Estimates for ideal, clean interfaces

According to ML-predicted r2SCAN+rVV10, SrTl(110) on OsAl2(001) (remark: this method failed a lab check: work of separation) has a work of separation of 1.74 J/m².

At the ML-predicted r2SCAN+rVV10 level, HgF2(111) on RaF2(111) shows a work of separation of 2.78 J/m².